Estimates, from a fitted model

Columns: ML-estimated fundamental band gap [electron-volts]; ML-estimated Young's modulus [GPa]
Na₃TaSe₄ = 2.51, 20.3
Nd5.9Ca0.1TeO12 (R-3) = 4.18, 170
Sc3Al2Se7 = 1.82, 65
Rb₀.₈Cs₀.₂Br = 6.77, 17.3
Y₂Se₃ = 2.22, 66
Ag₃P₀.₃₈As₀.₆₂O₃ = 2.36, 38.9
Ca₃Co₂O₅Cl₂ = 1.78, 98
Rb2ZnBi2Se5 = 1.26, 34.6
BaTiN₂ = 1.64, 129
K4TiOs2Br16 = 1.46, 13.7
LiCa₂.₇Ba₀.₃SbO₆ = 4.73, 142
CsPbBr₂.₁₉Cl₀.₈₁ = 2.45, 20.1
RbV₃(WO₆)₂ = 1.33, 114
Cs₈Eu₂Pt₂O₁₁ = 2.01, 48.2
Cs₂RbPSe₄ = 2.64, 15.1
Nb₀.₀₆Sb₁.₉₄O₃ = 2.94, 53
GdSr₂CaCu₂O₇ = 1.57, 163
B₀.₅Al₀.₅P = 2.13, 198
Na2Si(AsSe3)2 = 1.93, 25.1
Mg₂SiGeP₄ = 2.12, 88
RbSb(PS₃)₂ = 2.85, 25.0
Na2FeSe2 = 1.53, 34.1
KGa₀.₈Fe₀.₂Se₂ = 1.89, 30.9
CsYbI3HO10 = 3.24, 47.2
TmMoBrO₄ = 2.79, 70
Rb₂RhC₂ = 2.14, 38.1
LaTl₃Se₃ = 1.27, 36.3
Zn0.59Fe0.41GeN2 = 2.34, 221
Cu₆AsS₅I = 1.49, 67
Ga₁.₅Cu₁.₈S₁.₂ = 1.56, 94
S₃Se₃Si₂Sn (R3, #146) = 2.14, 27.8
CsAuBr₂.₉Cl₀.₁ = 1.49, 18.9